Properties predicted by machine learning (not first-principles results).

amorphous SiO2/HfO2 with an oxide layer of 75% V and 25% Ce; ML-DFT (r2SCAN) (remark: a learned potential made the glass; this method failed a lab check; the HfO2 is largely crystalline); V_t shift -0.356 V
amorphous SiO2/HfO2 with a mixed-oxide dipole layer (50% Ga, 50% Rb, 3.6×10¹⁴ cations/cm²); ML-DFT (r2SCAN) (remark: a learned potential made the glass; this method failed a lab check; the HfO2 is largely crystalline); V_t shift -1.015 V